{"formula": "InMoO4F(110) surface", "sg": "C2/m", "case": "from the bulk band edges", "xc": "ML-r²SCAN", "ionization potential (IP) [eV]": 9.57}
{"formula": "Mg2ZnO3", "sg": "R3m", "case": "(11-20) surface, from the bulk band edges", "xc": "ML-HSE", "ionization potential (IP) [eV]": 6.44}
{"formula": "Ag2Sn4TeS3O2", "sg": "C2/c", "case": "(010) surface, from the bulk band edges", "xc": "ML-r2SCAN+rVV10", "ionization potential (IP) [eV]": 4.99}
{"formula": "Bi2PbO5(100) surface", "sg": "Cmc2_1", "case": "from the bulk band edges", "xc": "ML-r²SCAN", "ionization potential (IP) [eV]": 6.61}
{"formula": "TiMgO4(001) surface", "sg": "P2_1/c", "case": "from the bulk band edges", "xc": "ML-r2SCAN+U", "ionization potential (IP) [eV]": 6.64}
{"formula": "Ni4FeO5(100) surface", "sg": "I4/m", "case": "from the bulk band edges", "xc": "ML-HSE", "ionization potential (IP) [eV]": 4.74}
{"formula": "Zn2MnWO6(10-17) surface", "sg": "R3", "case": "from the bulk band edges", "xc": "ML-HSE", "ionization potential (IP) [eV]": 6.58}
{"formula": "Ag3Rh(AsO4)2(110) surface", "sg": "C2/m", "case": "from the bulk band edges", "xc": "ML-HSE", "ionization potential (IP) [eV]": 6.85}
{"formula": "Y7O5F11(100) surface", "sg": "C2", "case": "from the bulk band edges", "xc": "ML-HSE", "ionization potential (IP) [eV]": 7.50}
{"formula": "CaIn2O4(100) surface", "sg": "Pna2_1", "case": "from the bulk band edges", "xc": "ML-HSE", "ionization potential (IP) [eV]": 6.47}
{"formula": "Ca2BeN2(110) surface", "sg": "I4/mmm", "case": "from the bulk band edges", "xc": "ML-r²SCAN", "ionization potential (IP) [eV]": 3.53}
{"formula": "BiF3(10-14) surface", "sg": "R-3c", "case": "from the bulk band edges", "xc": "ML-r2SCAN+U", "ionization potential (IP) [eV]": 7.62}
{"formula": "RaSiN2(021) surface", "sg": "Cmce", "case": "from the bulk band edges", "xc": "ML-r²SCAN", "ionization potential (IP) [eV]": 2.61}
{"formula": "C14H15NO", "sg": "Pnma", "case": "(201) surface, from the bulk band edges", "xc": "ML-r²SCAN", "ionization potential (IP) [eV]": 5.44}
{"formula": "Ba2OClF(10-11) surface", "sg": "P3m1", "case": "from the bulk band edges", "xc": "ML-HSE", "ionization potential (IP) [eV]": 5.20}
{"formula": "ScBSe3(10-17) surface", "sg": "R-3c", "case": "from the bulk band edges", "xc": "ML-r²SCAN", "ionization potential (IP) [eV]": 6.14}
{"formula": "Tm2Si2O7(10-1) surface", "sg": "P2_1/c", "case": "from the bulk band edges", "xc": "ML-r²SCAN", "remark": "4f levels left out", "ionization potential (IP) [eV]": 7.67}
{"formula": "SiAsPS6(010) surface", "sg": "Cc", "case": "from the bulk band edges", "xc": "ML-HSE", "ionization potential (IP) [eV]": 6.90}
{"formula": "RbK2EuV2O8(0001) surface", "sg": "P-3m1", "case": "from the bulk band edges", "xc": "ML-r²SCAN", "ionization potential (IP) [eV]": 5.39}
{"formula": "Sr2GeF8(001) surface", "sg": "C2/m", "case": "from the bulk band edges", "xc": "ML-HSE", "ionization potential (IP) [eV]": 10.02}
{"formula": "cotunnite-type CaF2(100) surface", "case": "from the bulk band edges", "xc": "ML-HSE", "ionization potential (IP) [eV]": 9.88}
{"formula": "AlP(110) surface", "sg": "F-43m", "case": "from the bulk band edges", "xc": "ML-r2SCAN+rVV10", "ionization potential (IP) [eV]": 5.94}
{"formula": "ZnB2O4(40-1) surface", "sg": "C2/c", "case": "from the bulk band edges", "xc": "ML-r²SCAN", "ionization potential (IP) [eV]": 7.69}
{"formula": "Ba2V2O7(11-1) surface", "sg": "C2/c", "case": "from the bulk band edges", "xc": "ML-HSE", "ionization potential (IP) [eV]": 7.55}
{"formula": "Na8As2Te", "sg": "R-3m", "case": "(01-12) surface, from the bulk band edges", "xc": "ML-HSE", "ionization potential (IP) [eV]": 2.91}
{"formula": "K3AgTe2(101) surface", "sg": "Ibam", "case": "from the bulk band edges", "xc": "ML-r2SCAN+rVV10", "ionization potential (IP) [eV]": 3.63}
{"formula": "S(01-12) surface", "sg": "P3_121", "case": "from the bulk band edges", "xc": "ML-r2SCAN+rVV10", "ionization potential (IP) [eV]": 5.74}
{"formula": "Ba2GeS4(100) surface", "sg": "Ama2", "case": "from the bulk band edges", "xc": "ML-HSE", "ionization potential (IP) [eV]": 5.29}
{"formula": "PCl7(011) surface", "sg": "Pnma", "case": "from the bulk band edges", "xc": "ML-r2SCAN+rVV10", "ionization potential (IP) [eV]": 7.25}
{"formula": "TlInF6", "sg": "R-3", "case": "(01-12) surface, from the bulk band edges", "xc": "ML-HSE", "ionization potential (IP) [eV]": 11.74}
{"formula": "InAuS(102) surface", "sg": "Pnma", "case": "from the bulk band edges", "xc": "ML-r²SCAN", "ionization potential (IP) [eV]": 5.39}
{"formula": "Bi3InS6", "sg": "Cmc21", "case": "(110) surface, from the bulk band edges", "xc": "ML-r2SCAN+rVV10", "ionization potential (IP) [eV]": 6.13}